Surrogate-model predictions

Within estimated HSE06, the Lu_Hf substitutional defect directly beside substitutional C on the Hf site in monoclinic HfO2 (remark: shallow levels aren't counted) is found to have a E(+1/0) − E_VBM of 0.71 eV.